Estimates, from a fitted model

Columns: ML-estimated elastic constant C44 [GPa]; ML-estimated formation enthalpy [eV/atom]; ML-estimated hardness [gigapascals]
CrCoPd: 112 -0.01 2.52
Al2Zn3Ge3O12: 85 -2.4 13.2
ordered K0.5Rb0.5I: 3.19 -1.7 0.099
INi: 11.9 -0.23 1.34
Sr0.08Mn0.92O: 67 -2.1 5.7
BaSiTeS6: 15.3 -0.9 2.11
NbMnNi: 89 -0.21 8.3
GaVTe4: 17.9 -0.37 1.83
BaF3Rb: 14.0 -3.6 0.81
Mo0.99Ta0.01: 110 -0.03 2.28
HAs3: 13.9 0.10 2.57
SeF6: 2.46 -1.6 0.95
Li2MgCl4: 16.7 -2.2 0.76
Lu2.84Au1.16: 27.5 -0.61 2.76
NaH0.18F0.82: 23.9 -2.5 0.89
ErAsO4: 65 -2.7 6.6
Ti0.98As0.02: 54 -0.08 2.05
FLuSe: 37.4 -3.0 4.21
Ta0.1Ti0.9C0.95: 188 -1.0 30.6
RbZn2Au2: 20.4 -0.27 1.85
Ge3P4 (P63/m): 31.0 -0.08 6.0
ZrSn: 44.9 -0.69 5.1
YGe2: 25.0 -0.66 3.20
Nb0.99Pt0.01: 22.5 -0.05 0.99
CaTmH5: 33.4 -0.61 4.51
ZnHF: 17.7 -1.3 1.75
BaCsF3: 13.8 -3.6 0.90
VNiFe: 106 -0.16 4.45
Ti0.4Al1.6: 71 -0.31 4.48
Ho0.56Cr0.44: 21.4 0.01 2.20
Ba2ZrP2O9: 32.8 -3.3 5.0
S2O3: 4.21 -1.1 1.85